Surrogate-model predictions

At the ML-predicted r2SCAN+rVV10 level, I4/mmm Mn2Au(110) on P212121 ZnO2H2(010) (remark: this method failed a lab check: work of separation) shows an ideal work of separation (W_sep) of 1.4 J m⁻². According to ML-predicted r2SCAN+rVV10, Fd-3m YPt2(110) on Fd-3m LuIr2(100) has an ideal work of separation (W_sep) of 3.5 J m⁻². According to ML-predicted r2SCAN+rVV10, P63/mmc Mg(10-10) on Fd-3m C(100) (remark: this method failed a lab check: work of separation) has an ideal work of separation (W_sep) of 3.1 J m⁻². According to ML-predicted r2SCAN+rVV10, I4/mmm ZrH2(101) on Fm-3m Co2MnGe(110) has an ideal work of separation (W_sep) of 2.8 J m⁻². According to ML-predicted r2SCAN+rVV10, ScRh3(111) [Pm-3m]/Rb2O(111) [Fm-3m] (remark: this method failed a lab check: work of separation) has an ideal work of separation (W_sep) of 0.6 J m⁻². According to ML-predicted r2SCAN+rVV10, Cu(001) in contact with W2C(101) (ζ-Fe2N structure) (remark: this method has passed no lab check, and failed one on pairs that react) has a separation work of 3.4 J m⁻². At the ML-predicted r2SCAN+rVV10 level, YH2(111) [Fm-3m]/ZnPdF6(0001) [R-3] (remark: this method failed a lab check: work of separation) shows an ideal work of separation (W_sep) of 6.5 J m⁻². According to ML-predicted r2SCAN+rVV10, Au(111) [Fm-3m]/WC(10-10) [P-6m2] has an ideal work of separation (W_sep) of 2.3 J m⁻². According to ML-predicted r2SCAN+rVV10, SiO2(10-11) [P3_221]/RbAu(110) [Pm-3m] has an ideal work of separation (W_sep) of 1.4 J m⁻². According to ML-predicted r2SCAN+rVV10, P-6m2 TaN(10-10) on Imm2 Cu2SnTe3(010) has an ideal work of separation (W_sep) of 0.5 J m⁻². According to ML-predicted r2SCAN+rVV10, Co2MnGa(100) [Fm-3m]/MgCN2(01-12) [R-3m] (remark: this method failed a lab check: work of separation) has an ideal work of separation (W_sep) of 0.9 J m⁻². According to ML-predicted r2SCAN+rVV10, Y4C5(100) [Pbam]/Ru5Si3(110) [Pbam] has an ideal work of separation (W_sep) of 2.6 J m⁻². According to ML-predicted r2SCAN+rVV10, Pd2Si(0001) [P-62m]/MnPt(101) [P4/mmm] has an ideal work of separation (W_sep) of 3.1 J m⁻². According to ML-predicted r2SCAN+rVV10, In(101) [I4/mmm]/K2Te(110) [Fm-3m] (remark: this method failed a lab check: work of separation) has an ideal work of separation (W_sep) of 0.5 J m⁻². At the ML-predicted r2SCAN+rVV10 level, Na(100) [Im-3m]/ZrC(100) [Fm-3m] shows an ideal work of separation (W_sep) of 0.8 J m⁻². According to ML-predicted r2SCAN+rVV10, FePt(100) [P4/mmm]/HfSi2(010) [Cmcm] has an ideal work of separation (W_sep) of 5.1 J m⁻². At the ML-predicted r2SCAN+rVV10 level, YSe(100) [Fm-3m]/TlInSe2(110) [I4/mcm] (remark: this method failed a lab check: work of separation) shows an ideal work of separation (W_sep) of 1.2 J m⁻². According to ML-predicted r2SCAN+rVV10, GaN(11-20) [P6_3mc]/ZrO2(210) [Pca2_1] has an ideal work of separation (W_sep) of 1.6 J m⁻². According to ML-predicted r2SCAN+rVV10, Nb2AlC(0001) [P6_3/mmc]/ZrRh3(111) [Pm-3m] has an ideal work of separation (W_sep) of 5.1 J m⁻². At the ML-predicted r2SCAN+rVV10 level, TiGe2(111) [Fddd]/Ba2Bi2O5(100) [P2_1/c] (remark: this method failed a lab check: work of separation) shows an ideal work of separation (W_sep) of 1.1 J m⁻². At the ML-predicted r2SCAN+rVV10 level, I4/mmm Gd2BiO2(001) on P4/mmm NbRu(111) shows an ideal work of separation (W_sep) of 3.2 J m⁻². At the ML-predicted r2SCAN+rVV10 level, FePt(101) [P4/mmm]/Pd(100) [Fm-3m] shows an ideal work of separation (W_sep) of 3.8 J m⁻². According to ML-predicted r2SCAN+rVV10, BaS(100) [Fm-3m]/BaMg2As2(10-11) [P-3m1] has an ideal work of separation (W_sep) of 0.8 J m⁻². At the ML-predicted r2SCAN+rVV10 level, Re(0001) [P6_3/mmc]/CaTi2O4(001) [Cmcm] shows an ideal work of separation (W_sep) of 2.5 J m⁻². According to ML-predicted r2SCAN+rVV10, Mg(0001) [P6_3/mmc]/SnSe(100) [Pnma] (remark: this method failed a lab check: work of separation) has an ideal work of separation (W_sep) of 0.5 J m⁻². At the ML-predicted r2SCAN+rVV10 level, Au(110) [Fm-3m]/YSi2(11-20) [P6/mmm] shows an ideal work of separation (W_sep) of 2.2 J m⁻². According to ML-predicted r2SCAN+rVV10, Fm-3m Au(111) on Fd-3m MgCu2(111) has an ideal work of separation (W_sep) of 3 J m⁻². At the ML-predicted r2SCAN+rVV10 level, Cu(100) [Fm-3m]/SrSnO3(010) [Pnma] (remark: this method failed a lab check: work of separation) shows an ideal work of separation (W_sep) of 1.8 J m⁻². At the ML-predicted r2SCAN+rVV10 level, IrAs3(110) [Im-3]/BaMgF4(010) [Cmc2_1] shows an ideal work of separation (W_sep) of 0.6 J m⁻². At the ML-predicted r2SCAN+rVV10 level, ScGe(001) [Cmcm]/HfB12(110) [Fm-3m] shows an ideal work of separation (W_sep) of 3.1 J m⁻². At the ML-predicted r2SCAN+rVV10 level, Ta2GaC(0001) [P6_3/mmc]/SnSe(100) [Pnma] (remark: this method failed a lab check: work of separation) shows an ideal work of separation (W_sep) of 2.3 J m⁻². According to ML-predicted r2SCAN+rVV10, Cr3Si(100) [Pm-3n]/CdTe(110) [F-43m] (remark: this method failed a lab check: work of separation) has an ideal work of separation (W_sep) of 1.6 J m⁻².